Surrogate-model predictions

film of Ba₂NF(101̄4) (R3̄m) on Sc₂Te₃(001) (Fddd) | ML-r²SCAN+rVV10 | interfacial work of separation: 0.98 J/m^2
film of NdCd(111) (Pm3̄m) on MoTe₂(0001) (P6₃/mmc) | ML-r²SCAN+rVV10 (remark: this method failed a lab check: work of separation) | interfacial work of separation: 1.09 J/m^2
film of Tb(0001) (P6₃/mmc) on BaF₂(111) (Fm3̄m) | ML-r²SCAN+rVV10 (remark: this method failed a lab check: work of separation) | interfacial work of separation: 0.51 J/m^2
film of Sb(0001) (R3̄m) on MgI₂(011̄1) (P3̄m1) | ML-r²SCAN+rVV10 (remark: this method failed a lab check: work of separation) | interfacial work of separation: 0.25 J/m^2
I-42d AgAlSe2(110) on R-3m RbPrSe2(10-11) | ML-r²SCAN+rVV10 | interfacial work of separation: 0.49 J/m^2
film of Ti₂C(100) (Fd3̄m) on NdSe(100) (Fm3̄m) | ML-r²SCAN+rVV10 | interfacial work of separation: 1.9 J/m^2
P4/nmm BaHBr(001) on R-3m BaTiF6(10-10) | ML-r²SCAN+rVV10 | interfacial work of separation: 0.26 J/m^2
film of CeO₂(110) (Fm3̄m) on HgCdTe₂(001) (P4̄m2) [zincblende (100)] | ML-r²SCAN+rVV10 | interfacial work of separation: 0.38 J/m^2
film of NbAu₂(112̄0) (P6/mmm) on MgGeP₂(110) (I4̄2d) | ML-r²SCAN+rVV10 (remark: this method failed a lab check: work of separation) | interfacial work of separation: 2.11 J/m^2
film of GaSe(0001) (P6₃/mmc) on RbErO₂(101̄4) (R3̄m) | ML-r²SCAN+rVV10 | interfacial work of separation: 0.32 J/m^2
film of Mo₃Ga(111) (Pm3̄n) on CaAgAs(0001) (P6̄2m) | ML-r²SCAN+rVV10 (remark: this method failed a lab check: work of separation) | interfacial work of separation: 1.93 J/m^2
film of Ge(100) (Fd3̄m) on KMgF₃(110) (Pm3̄m) | ML-r²SCAN+rVV10 | interfacial work of separation: 0.55 J/m^2
film of TaGe₂(101̄0) (P6₂22) on SiO₂(100) (P4₁2₁2) | ML-r²SCAN+rVV10 (remark: this method failed a lab check: work of separation) | interfacial work of separation: 2.9 J/m^2
Pmmn Cu3Ge(001) on R-3m SrNiF6(11-20) | ML-r²SCAN+rVV10 (remark: this method failed a lab check: work of separation) | interfacial work of separation: 1.59 J/m^2
Fm-3m NbC(100) on P42/mnm RuO2(101) | ML-r²SCAN+rVV10 | interfacial work of separation: 1.74 J/m^2
film of Ta₃AlC₂(0001) (P6₃/mmc) on ZnO(0001)A (P6₃mc) | ML-r²SCAN+rVV10 (remark: this method failed a lab check: work of separation) | interfacial work of separation: 4.23 J/m^2
Pt(001) in contact with ζ-Fe2N-structured V₂C(111) | ML-r²SCAN+rVV10 (remark: this method has passed no lab check, and failed one on pairs that react) | interfacial work of separation: 4.84 J/m^2
film of CuAl(001) (C2/m) on LaGa₂(101̄2) (P6/mmm) | ML-r²SCAN+rVV10 | interfacial work of separation: 2.48 J/m^2
film of Hf₂Si(101) (I4/mcm) on TiGa₃(001) (I4/mmm) | ML-r²SCAN+rVV10 | interfacial work of separation: 3.31 J/m^2
film of Sn₂S₃(001) (Pnma) on SnTe(111) (Fm3̄m) | ML-r²SCAN+rVV10 | interfacial work of separation: 0.33 J/m^2
film of LaRh(010) (Cmcm) on Co₂FeAl(100) (Fm3̄m) | ML-r²SCAN+rVV10 | interfacial work of separation: 3.11 J/m^2
P-6m2 MoP(10-10) on P-3m1 Pr2O2S(01-11) | ML-r²SCAN+rVV10 (remark: this method failed a lab check: work of separation) | interfacial work of separation: 0.89 J/m^2
film of Mo₂GaC(0001) (P6₃/mmc) on AlNbO₄(001) (C2/m) | ML-r²SCAN+rVV10 (remark: this method failed a lab check: work of separation) | interfacial work of separation: 1.98 J/m^2
C2221 BaNb2O6(010) on F-43m AlSb(110) | ML-r²SCAN+rVV10 | interfacial work of separation: 1.04 J/m^2